- Y$_{5}$Ge$_{3}$/AlGaN$_{2}$ (0001) interface: ML-r2SCAN with HSE06 band edges (remark: this method failed a lab check) n-type Schottky barrier 0.83 eV
- ScNi on 4H-SiC(000-1): ML-r2SCAN with HSE06 band edges (remark: this method failed a lab check) n-type Schottky barrier 1.35 eV